Surrogate-model predictions

Crystal	Functional	Remark	Interfacial work of separation [J/m²]
Pm-3m TiTc(110) on I4/mcm Zr2Ni(101)	surrogate r²SCAN+rVV10	-	4.3
trigonal Te(10-10) with a tetragonal AgIn<sub>5</sub>Se<sub>8</sub>(001) overlayer	surrogate r²SCAN+rVV10	-	0.3
rhombohedral Ga<sub>7</sub>Te<sub>10</sub>(01-12) with an orthorhombic LiB<sub>3</sub>O<sub>5</sub>(100) overlayer	surrogate r²SCAN+rVV10	-	0.6
cubic YIr<sub>2</sub>(110) with a tetragonal Pd<sub>4</sub>S(001) overlayer	surrogate r²SCAN+rVV10	-	4.1
Pm-3m NbIr3(100) on Pnma YScO3(001)	surrogate r²SCAN+rVV10	this method failed a lab check: work of separation	2.3
trigonal TiS<sub>2</sub>(0001) with an orthorhombic RuP<sub>2</sub>(101) overlayer	surrogate r²SCAN+rVV10	-	1
R-3m Sb2Te2Se(0001) on R-3m Ca2PI(0001)	surrogate r²SCAN+rVV10	-	0.2
orthorhombic Ca<sub>3</sub>GeO(121) with a cubic GaP(110) overlayer	surrogate r²SCAN+rVV10	-	1.2
hexagonal ZnS(10-10) [4H polytype] with a trigonal Tm<sub>2</sub>O<sub>2</sub>S(0001) overlayer	surrogate r²SCAN+rVV10	-	0.8
cubic SmRh(111) with a cubic MgCu<sub>2</sub>(111) overlayer	surrogate r²SCAN+rVV10	-	3.4
cubic Mo(110) with a cubic YAg(110) overlayer	surrogate r²SCAN+rVV10	-	3.2
hexagonal YCu<sub>5</sub>(0001) with a trigonal Sb<sub>2</sub>Te(0001) overlayer	surrogate r²SCAN+rVV10	-	1.5
tetragonal BaO<sub>2</sub>(001) with a cubic BaF<sub>2</sub>(111) overlayer	surrogate r²SCAN+rVV10	-	0.6
tetragonal MgF<sub>2</sub>(100) with an orthorhombic ZrSi<sub>2</sub>(010) overlayer	surrogate r²SCAN+rVV10	this method failed a lab check: work of separation	0.7
orthorhombic Sr<sub>2</sub>Ge(010) with a rhombohedral CaCO<sub>3</sub>(10-14) overlayer	surrogate r²SCAN+rVV10	-	0.9
cubic LaSe(100) with a W(110) [Pm-3n] overlayer	surrogate r²SCAN+rVV10	-	2.2